{"compound": "yttrium palladium phosphide (Y2Pd12P7)", "space_group": "P-6", "system": "(10-10) facet", "method": "ML-r2SCAN", "surface formation energy [J m⁻²]": 1.05}
{"compound": "Y3In2Ga4AgSb2S8", "space_group": "I-4m2", "system": "(112) facet", "method": "ML-r2SCAN+rVV10", "surface formation energy [J m⁻²]": 0.68}
{"compound": "zirconium iridium boride (Zr2Ir5B4)", "space_group": "Fmmm", "system": "(011) facet", "method": "ML-r2SCAN", "surface formation energy [J m⁻²]": 2.24}
{"compound": "intermetallic Zn7Ga3", "space_group": "C2/m", "system": "(001) facet", "method": "ML-r2SCAN", "surface formation energy [J m⁻²]": 0.54}
{"compound": "zirconium tin sulfide (ZrSn2S4)", "space_group": "Pbam", "system": "(010) facet", "method": "ML-r2SCAN+rVV10", "surface formation energy [J m⁻²]": 0.20}
{"compound": "yttrium ruthenium silicide (Y2RuSi2)", "space_group": "P4/mbm", "system": "(221) facet", "method": "ML-r2SCAN+rVV10", "surface formation energy [J m⁻²]": 1.82}
{"compound": "europium palladium oxide (EuPdO3)", "space_group": "C2221", "system": "(010) facet", "method": "ML-r2SCAN", "surface formation energy [J m⁻²]": 1.12}
{"compound": "CsTlTe", "space_group": "P-1", "system": "(100) surface", "method": "ML-r2SCAN+rVV10", "surface formation energy [J m⁻²]": 0.22}
{"compound": "GaAl2Si2As3", "space_group": "Pmn21", "system": "(112) facet", "method": "ML-r2SCAN", "surface formation energy [J m⁻²]": 0.92}
{"compound": "Sc2Mo3O12 (scandium molybdate)", "space_group": "C2/c", "system": "(021) facet", "method": "ML-r2SCAN+U+rVV10", "surface formation energy [J m⁻²]": 0.68}
{"compound": "barium tantalum nitride (Ba2TaN3)", "space_group": "Cmce", "system": "(100) facet", "method": "ML-r2SCAN", "surface formation energy [J m⁻²]": 0.60}
{"compound": "hafnium tantalum tungsten oxide (HfTa2W3O16)", "space_group": "P-1", "system": "(013) facet", "method": "ML-r2SCAN", "surface formation energy [J m⁻²]": 0.82}
{"compound": "Ca16ZrGe15O48", "space_group": "P-1", "system": "(010) surface", "method": "ML-r2SCAN", "surface formation energy [J m⁻²]": 1.33}
{"compound": "Rb3SrGeCl7", "space_group": "P-6m2", "system": "(0001) facet", "method": "ML-r2SCAN+rVV10", "surface formation energy [J m⁻²]": 0.23}
{"compound": "La2Y2Hf3Th2Ge7", "space_group": "Imm2", "system": "(010) facet", "method": "ML-r2SCAN", "surface formation energy [J m⁻²]": 1.15}
{"compound": "Bi2GeS4", "space_group": "Pnma", "system": "(012) facet", "method": "ML-r2SCAN+rVV10", "surface formation energy [J m⁻²]": 0.37}
{"compound": "Hf2O(SO4)3", "space_group": "R-3c", "system": "(10-14) surface", "method": "ML-r2SCAN", "surface formation energy [J m⁻²]": 0.62}
{"compound": "strontium scandium gallium selenide (Sr2ScGaSe5)", "space_group": "Cmc21", "system": "(100) facet", "method": "ML-r2SCAN", "surface formation energy [J m⁻²]": 0.72}
{"compound": "copper aluminum silicide (Cu5Al2Si)", "space_group": "Pbam", "system": "(120) facet", "method": "ML-r2SCAN", "surface formation energy [J m⁻²]": 1.11}
{"compound": "Sr2SnO4 (strontium orthostannate)", "space_group": "Pbam", "system": "(010) facet", "method": "ML-r2SCAN", "surface formation energy [J m⁻²]": 1.07}
{"compound": "CaCo2CP", "space_group": "Cmcm", "system": "(010) surface", "method": "ML-r2SCAN+rVV10", "surface formation energy [J m⁻²]": 1.72}
{"compound": "ZnP2N4", "space_group": "P21212", "system": "(001) facet", "method": "ML-r2SCAN+rVV10", "surface formation energy [J m⁻²]": 2.19}
{"compound": "strontium lead oxide (Sr6PbO8)", "space_group": "Fm-3m", "system": "(210) facet", "method": "ML-r2SCAN", "surface formation energy [J m⁻²]": 0.97}
{"compound": "yttrium copper tin sulfide (YCuSnS3)", "space_group": "Cmcm", "system": "(110) facet", "method": "ML-r2SCAN+rVV10", "surface formation energy [J m⁻²]": 0.51}